Predictions of a model fitted to DFT for known or invented materials (not calculations)

We ran ML-DFT (r2SCAN) on tetragonal NbNi9In2 intermetallic (P4/mmm) and found that its interband part of Im ε(ω) at a photon energy of 0.75 eV is 62. When orthorhombic ruthenium silicide RuSi64 (Aea2) is calculated with ML-DFT (r2SCAN), the longitudinal elastic wave velocity (vl) is 8.73 km s⁻¹.